Neural-network predictions for possibly hypothetical materials (not simulated directly):

1. Ta2Se/1L ZrS2 contact: ML-r2SCAN+rVV10 with HSE06 band edges (remark: this method failed a lab check) electron barrier height 0.26 eV
2. Au (111)/1L SnO contact: ML-r2SCAN+rVV10 with HSE06 band edges (remark: this method failed a lab check) electron barrier height 1.49 eV
3. Au (110)/1L PtS2 contact: ML-r2SCAN+rVV10 with HSE06 band edges (remark: this method failed a lab check) electron barrier height 0.84 eV
4. 1T-TaS2/1L PdSe2 contact: ML-r2SCAN+rVV10 with HSE06 band edges (remark: this method failed a lab check) electron barrier height 1.43 eV
5. Re (10-10)/1L BiOCl contact: ML-r2SCAN+rVV10 with HSE06 band edges (remark: this method failed a lab check) electron barrier height -0.33 eV
6. Ru (10-10)/1L WS2 contact: ML-r2SCAN+rVV10 with HSE06 band edges (remark: this method failed a lab check) electron barrier height 0.87 eV
7. Co (0001)/1L ZrS3 contact: ML-r2SCAN+rVV10 with HSE06 band edges (remark: this method failed a lab check) electron barrier height 0.16 eV
8. Pd (110)/1L h-BN contact: ML-r2SCAN+rVV10 with HSE06 band edges (remark: this method failed a lab check) electron barrier height 2.69 eV
9. Cu (100)/1L GeSe contact: ML-r2SCAN+rVV10 with HSE06 band edges (remark: this method failed a lab check) electron barrier height 0.81 eV
10. monolayer HfSe2 on Cr(110): ML-r2SCAN+rVV10 with HSE06 band edges (remark: this method failed a lab check) electron barrier height 0.30 eV
11. Os (0001)/1L Bi2Te3 contact: ML-r2SCAN+rVV10 with HSE06 band edges (remark: this method failed a lab check) electron barrier height -0.68 eV
12. Cu3Au (111)/1L GaS contact: ML-r2SCAN+rVV10 with HSE06 band edges (remark: this method failed a lab check) electron barrier height 0.63 eV
13. monolayer α-In2Se3 (octahedral In down) on Ti(10-11): ML-r2SCAN+rVV10 with HSE06 band edges (remark: this method failed a lab check) electron barrier height 0.14 eV
14. monolayer MoSi2N4 on Sb(0001): ML-r2SCAN+rVV10 with HSE06 band edges (remark: this method failed a lab check) electron barrier height 0.59 eV
15. PdTe2/1L HfSe2 contact: ML-r2SCAN+rVV10 with HSE06 band edges (remark: this method failed a lab check) electron barrier height 0.27 eV
16. NbC (100)/1L ZrNCl contact: ML-r2SCAN+rVV10 with HSE06 band edges (remark: this method failed a lab check) electron barrier height 0.06 eV
17. monolayer MoTe2 on PdBi2: ML-r2SCAN+rVV10 with HSE06 band edges (remark: this method failed a lab check) electron barrier height 0.37 eV
18. monolayer SnS on Sb(01-12): ML-r2SCAN+rVV10 with HSE06 band edges (remark: this method failed a lab check) electron barrier height 1.06 eV
19. Ni (100)/1L α-In2Se3 (octahedral In down) contact: ML-r2SCAN+rVV10 with HSE06 band edges (remark: this method failed a lab check) electron barrier height 0.02 eV
20. Zn (10-10)/1L SnSe2 contact: ML-r2SCAN+rVV10 with HSE06 band edges (remark: this method failed a lab check) electron barrier height 0.06 eV
21. Ir (110)/1L α-In2Se3 (octahedral In down) contact: ML-r2SCAN+rVV10 with HSE06 band edges (remark: this method failed a lab check) electron barrier height -0.27 eV
22. monolayer PtS2 on Sn(101): ML-r2SCAN+rVV10 with HSE06 band edges (remark: this method failed a lab check) electron barrier height 0.78 eV
23. Os (0001)/1L BiOCl contact: ML-r2SCAN+rVV10 with HSE06 band edges (remark: this method failed a lab check) electron barrier height -0.11 eV
24. Os (0001)/1L SnSe contact: ML-r2SCAN+rVV10 with HSE06 band edges (remark: this method failed a lab check) electron barrier height 0.72 eV
25. TiN (100)/1L HfSe2 contact: ML-r2SCAN+rVV10 with HSE06 band edges (remark: this method failed a lab check) electron barrier height 0.14 eV
26. ZrC (100)/1L InSe contact: ML-r2SCAN+rVV10 with HSE06 band edges (remark: this method failed a lab check) electron barrier height 0.10 eV
27. NiTe2/1L Bi2Se3 contact: ML-r2SCAN+rVV10 with HSE06 band edges (remark: this method failed a lab check) electron barrier height -0.62 eV
28. monolayer h-BN on Ru(10-10): ML-r2SCAN+rVV10 with HSE06 band edges (remark: this method failed a lab check) electron barrier height 2.38 eV
29. CoSi2 (111)/1L SnSe2 contact: ML-r2SCAN+rVV10 with HSE06 band edges (remark: this method failed a lab check) electron barrier height -0.02 eV
30. monolayer PbI2 on Fe(110): ML-r2SCAN+rVV10 with HSE06 band edges (remark: this method failed a lab check) electron barrier height 0.66 eV
31. 1T-TaS2/1L PtS2 contact: ML-r2SCAN+rVV10 with HSE06 band edges (remark: this method failed a lab check) electron barrier height 0.96 eV
32. IrTe2/1L MoSSe (S side down) contact: ML-r2SCAN+rVV10 with HSE06 band edges (remark: this method failed a lab check) electron barrier height 0.57 eV